Crystal & Symmetry & System & Functional & Remark & Result \\
\hline
La2Bi3H & Pm-3m & - & ML-r2SCAN & - & bulk elastic modulus 53 GPa \\
AlN(0001̄) with a Pd₅B₂ overlayer & - & - & ML-r²SCAN with HSE06 band edges & this method failed a lab check & n-SBH 2.45 eV \\
glassy Si₀.₇₅Zr₀.₂₅O₁.₅₈N₀.₂₈ & - & - & ML-r²SCAN+rVV10 & a learned potential made the glass & Young modulus 90 GPa \\
film of CaPdF₆(011̄2) (R3̄) on MoS₂(0001) (R3m) & - & - & ML-r²SCAN+rVV10 & this method failed a lab check & separation work 0.26 J/m² \\
orthorhombic C₅H₇ClN₂VO₄ & Pna2₁, No. 33 & - & ML-r²SCAN+rVV10 & - & m_e* 13.3 m_0 \\
trigonal Na₁₄Zn₂O₉ & P3̄, No. 147 & v_Na migration, ion charge: 1, path: the easiest & ML-HSE06 on a learned potential's paths & - & barrier height for migration 0.47 eV \\
CoAl(110) on TiO2(101) (rutile structure) & - & - & ML-r²SCAN+rVV10 with HSE06 band edges & - & n-SBH 0.48 eV \\
tetragonal CsSc₃Pt₂Sn & I4/mmm, No. 139 & - & ML-r2SCAN & - & plasma energy 2.49 eV \\